These calculated values have been blurred a little, so none is exact

{"formula": "CaF2", "sg": "Fm-3m", "case": "La on Ca's site next to La on Ca's site", "xc": "approximate HSE06", "transition level above valence band (+2/+1) [eV]": 8.05}
{"formula": "wurtzite aluminium nitride", "case": "nearest-neighbor O_N–B_Al pair", "xc": "approximate HSE06", "transition level above valence band (+1/0) [eV]": 3.96}
{"formula": "Cu2O", "sg": "Pn-3m", "case": "Zn on Cu's site next to Zn on Cu's site", "xc": "approximate HSE06", "transition level above valence band (+1/0) [eV]": 0.27}
{"formula": "2H-molybdenum(IV) sulfide", "sg": "P63/mmc, #194", "case": "nearest-neighbor Va_S–Ta_Mo pair", "xc": "approximate HSE06", "transition level above valence band (-1/-2) [eV]": 1.24}
{"formula": "monoclinic indium gallium zinc oxide (InGaZnO4)", "sg": "P2/m, #10", "case": "nearest-neighbor W_In–Sn_In pair, alloy in an ordered configuration", "xc": "approximate HSE06", "remark": "at or just beyond a band edge in HSE06", "transition level above valence band (+2/+1) [eV]": 3.53}
{"formula": "4H-carborundum", "case": "nearest-neighbor C_i–Al_Si pair", "xc": "approximate HSE06", "transition level above valence band (+1/0) [eV]": 1.59}
{"formula": "β-Si3N4", "sg": "P63/m", "case": "Ge on Si's site next to interstitial H", "xc": "approximate HSE06", "transition level above valence band (+1/-1) [eV]": 2.64}
{"formula": "wurtzite gallium(III) nitride", "case": "nearest-neighbor Be_Ga–As_N pair", "xc": "approximate HSE06", "remark": "As_N–Be_Ga can rearrange into a lower defect", "transition level above valence band (0/-1) [eV]": 1.33}
{"formula": "cubic diamond (carbon)", "case": "nearest-neighbor H_i–As_C pair", "xc": "approximate HSE06", "remark": "As_C–H_i(+2) is lower with its parts further apart", "transition level above valence band (+2/+1) [eV]": 1.16}
{"formula": "wurtzite BeO", "sg": "P63mc", "case": "vacancy of Be next to a vacancy of Be", "xc": "approximate HSE06", "remark": "v_Be–v_Be can rearrange into a lower defect", "transition level above valence band (0/-1) [eV]": 1.59}
{"formula": "ferroelectric orthorhombic hafnium dioxide", "case": "nearest-neighbor O_i–F_O pair", "xc": "approximate HSE06", "remark": "the host may rearrange around F_O–O_i(+2); the host may rearrange around F_O–O_i(+1)", "transition level above valence band (+2/+1) [eV]": 0.81}
{"formula": "beta-gallia", "case": "nearest-neighbor Sn_Ga–Ge_Ga pair", "xc": "approximate HSE06", "remark": "at or just beyond a band edge in HSE06", "transition level above valence band (+2/0) [eV]": 4.32}